Estimates from a network trained on simulations for possibly hypothetical materials (not first-principles results)

Formula	Space group	Case	Method	Remark	Result
In<sub>0.375</sub>Ga<sub>0.625</sub>As<sub>0.125</sub>Sb<sub>0.875</sub>/GaAs heterojunction (substrate: GaSb(001))	-	-	ML-HSE06 with spin–orbit coupling	this method failed a lab check	conduction-band offset (second layer minus the first layer) -0.45 eV
Y<sub>2</sub>Fe<sub>22</sub>Si<sub>3</sub>B<sub>6</sub>	Imm2	-	ML-DFT (PBEsol)	-	electrical resistivity at 300 K 68 μΩ-cm
LaCr<sub>2</sub>Ge<sub>2</sub>Ir<sub>4</sub>Pt	P1	-	ML-r2SCAN meta-GGA	-	plasma frequency 1.56 eV
Sc<sub>3</sub>C<sub>4</sub>	P2/c	-	ML-r2SCAN meta-GGA	-	plasma frequency 2.23 eV
(210) LiHfPtTl surface	F-43m	-	ML-r²SCAN+rVV10	-	ionisation energy 3.77 eV
BeTe(110) with an YAs overlayer	-	-	ML-r2SCAN meta-GGA	-	γ<sub>int</sub> -0.01 J m-2
(100) Ti<sub>4</sub>Fe<sub>4</sub>Si<sub>7</sub> surface	I4/mmm	-	ML-r2SCAN meta-GGA	-	r²SCAN adsorption energy of Cl -2.51 eV
NiPd2Au	P4/mmm	(001) surface	an ML model of the study of adsorption in HSE06+D4 (starting from r²SCAN's structures)	-	HSE06-D4 adsorption energy of NH<sub>3</sub> -0.79 eV
(11-1) LaTaO<sub>4</sub> surface	P2/c	-	ML-r2SCAN meta-GGA	-	ionisation energy 6.84 eV
LuAl4Ga3O12	P21	-	ML-PBE0	-	ε<sub>inf</sub> 3.40
ordered In<sub>1.5</sub>Ga<sub>1.5</sub>S<sub>4</sub>	R3m	-	ML-r²SCAN+rVV10	without LO-TO splitting	highest optical phonon frequency at Γ 373 1/cm
Zr<sub>6</sub>N	P-31m	-	ML-r2SCAN meta-GGA	without LO-TO splitting	highest optical phonon frequency at Γ 488 1/cm